Machine-learning estimates, not calculations

compound	theory	remark	work of separation [J/m²]
interface between W(110) and Sn-terminated orthorhombic perovskite-type SrSnO3(010)	estimated r2SCAN+rVV10	this method failed a lab check: a work of adhesion's change between two substrates	3.2
Sr(001) on KMgF3(110) (cubic perovskite structure)	estimated r2SCAN+rVV10	this method failed a lab check: a work of adhesion's change between two substrates	0.5